Estimated by a model fitted to DFT

1. HfO2 in Pca21, Be on Hf's site next to P on Hf's site: surrogate HSE binding energy (positive if they attract) (Be_Hf(+1) + P_Hf(+1) → Be_Hf–P_Hf(+2)) 0.96 eV
2. 4H-SiC, Ge–Al defect pair (GeSi–AlC): ML-estimated HSE binding energy (positive if they attract) (Fermi level at the conduction band's bottom) -0.02 eV